Neural-network predictions

Zr$_6$OHf$_5$(101) in No. 127; ML-r2SCAN meta-GGA; E$_{vac}$ − E$_F$: 3.6 eV